Estimated by a model fitted to DFT

cubic LaNi2(110) on hexagonal MoC(10-10) by ML-predicted r²SCAN+rVV10 => work of separation 4.1 J/m²
orthorhombic CaAg(111) on β-DyH2(110) by ML-predicted r²SCAN+rVV10 => work of separation 1.2 J/m²
Fm-3m Cu(100) on Fm-3m VH2(111) by ML-predicted r²SCAN+rVV10 => work of separation 2.57 J/m²
P21/m Nb2Se3(10-1) on Pm-3m BaSnO3(110) by ML-predicted r²SCAN+rVV10 (remark: this method failed a lab check: work of separation) => work of separation 0.87 J/m²
cubic ZrMo2(110) on cubic YIr2(110) by ML-predicted r²SCAN+rVV10 => work of separation 6.07 J/m²
orthorhombic LiC(011) on orthorhombic Si2N2O(110) by ML-predicted r²SCAN+rVV10 => work of separation 1.93 J/m²
monoclinic Pt5Se4(001) on face-centered cubic Pt(110) by ML-predicted r²SCAN+rVV10 => work of separation 2.53 J/m²
orthorhombic SrSn(010) on hexagonal Ti2InN(0001) by ML-predicted r²SCAN+rVV10 => work of separation 1.76 J/m²
pyrite-type PdSb2(100) on hexagonal VP(10-10) by ML-predicted r²SCAN+rVV10 => work of separation 1.22 J/m²
cubic TiIr3(110) on orthorhombic GdScO3(110) by ML-predicted r²SCAN+rVV10 (remark: this method failed a lab check: work of separation) => work of separation 2.13 J/m²
R-3m PtCoO2(0001) on P6422 TaSi2(10-10) by ML-predicted r²SCAN+rVV10 => work of separation 5.66 J/m²
tetragonal TaRu(111) on half-Heusler LiAlSi(100) by ML-predicted r²SCAN+rVV10 (remark: this method failed a lab check: work of separation) => work of separation 4.07 J/m²